Machine-learning estimates for materials that may not exist

[an ML model of the study of a defect (r2SCAN, against HSE06's band edges, with one trapped carrier's self-interaction removed)] Al6K5Se12 (space group #2), La_K (remark: further charges may be stable): defect formation energy for a midgap Fermi level, minimized over the allowed atomic chemical potentials = 1.1 eV
[ML-r2SCAN on a learned potential's paths] Mn3Rh20B6 (space group Fm-3m), Rh migration by the vacancy mechanism, path: the easiest: migration energy barrier = 2.1 eV
[ML-r²SCAN] Sn5In2 (space group #166): unscreened plasma frequency = 9.2 eV
[ML-HSE06] UBaK2BO7 (space group #4): estimated E_gap = 3.6 eV